Surrogate-model predictions

Compound	Space group	Case	Functional	Remark	Result
monoclinic ZrO2	P21/c	Fe_i interstitial next to an extra, interstitial manganese atom	estimated HSE06	-	neutral complex dissociation energy 0.4 eV
monoclinic HfO2	P21/c	Lu-on-Hf substitution as a nearest neighbour of substitutional Se on the O site	ML-predicted HSE06	shallow levels aren't counted	ε(+3/+1) above the valence band maximum 1.41 eV
hexagonal La2O3	-	Ti on La's site next to Y on La's site	ML-predicted HSE06	-	charge-conserving binding energy for Ti_La(+1) + Y_La(0) → Ti_La–Y_La(+1) 0.2 eV
wurtzite GaN	-	1NN complex of Y substituting for Ga with substitutional Li on the Ga site	ML-HSE06	shallow levels aren't counted	E_C − ε(-1/-2) 1.95 eV
argutite (GeO2)	-	nearest-neighbor pair of an antimony atom occupying a germanium site and calcium replacing a germanium atom	surrogate HSE06	shallow levels aren't counted	+1/0 ionization level above the VBM 0.65 eV
4H-SiC	-	one Re atom in place of a host C atom with an interstitial K atom as its nearest neighbour	ML-predicted HSE06	-	binding energy (attraction positive) for Re_C(+3) + K_i(+1) → Re_C–K_i(+4) -0.95 eV
low quartz (SiO2)	-	complex of a vacant Si site and interstitial H	ML-predicted HSE06	-	binding energy associated with v_Si(0) + H_i(+1) → v_Si–H_i(+1) 1.47 eV
sphalerite ZnSe	-	Be at a Zn site next to interstitial Cu	ML-HSE06	-	fixed-charge binding energy for Be_Zn(0) + Cu_i(-1) → Be_Zn–Cu_i(-1) 0.29 eV
zinc-blende GaAs	-	-2 state of diffusing O interstitials	surrogate r2SCAN	-	energy barrier for diffusion (excluding formation) 1.79 eV
diamond	-	interstitial C next to interstitial Fe	estimated HSE06	-	binding energy (positive if they attract) (C_i(0) + Fe_i(+1) → C_i–Fe_i(+1)) 3.42 eV
wurtzite ZnO	-	C_O-Si_O complex	ML-HSE06	-	binding energy at E_F = mid-gap 1.78 eV
β-Si3N4	-	nearest-neighbor pair of a nitrogen atom occupying a silicon site and calcium replacing a silicon atom	ML-HSE06	-	charge-conserving binding energy for Ca_Si(-2) + N_Si(-2) → Ca_Si–N_Si(-4) -0.38 eV